ML-r²SCAN+rVV10 gives the PaReIClO2(41-50) surface [R-3, no. 148] an ionization energy of 4.61 eV.
ML-DFT-r2SCAN predicts that the Li7CuC4(0 1 1) surface [Pnma, no. 62] has a work function φ of 2.21 eV.